# Neural-network predictions for real and hypothetical materials

CdGa4Sb4Se in Pmn21
functional: ML-r2SCAN+rVV10
mean phonon frequency: 141 cm-1

Zr₂CuSe₄ in No. 156
functional: ML-r2SCAN+rVV10
interband ε2 (0.75 eV): 1.59

FeSb₃O₆ in No. 9
functional: ML-r²SCAN
elastic constant (C44): 25.4 GPa

CsCoLi2BAs2O9 in P21/c
functional: ML-r2SCAN+U
distance to the next conduction band of its spin: 0.02 eV

ZnAu₂SiSe₄ in No. 7
functional: ML-r²SCAN
hole Frohlich coupling: 0.80

CuBaTe₂N₇ in No. 40, at T = 300 K
functional: ML-r²SCAN
median lifetime (heat carriers): 7.1 ps

BZO (BaZrO₃) in No. 167, Nb_Zr
functional: ML-DD-RSH-CAM
remark: further charges may be stable
transition level below conduction band (+1/0): 1.19 eV

AcIn4GaPd4 in P-6
functional: ML-r2SCAN+rVV10
cohesive energy: 4.16 eV/atom